{"compound": "amorphous Si0.46Al0.31Ta0.23O1.58N0.26", "method": "an ML model of a learned potential", "mass per unit volume [g/cm³]": 3.8}
{"compound": "Ca3Hf2Nb6AsC3N8 (001) surface", "space_group": "No. 10", "method": "ML-DFT-PBEsol", "workfunction [eV]": 3.0}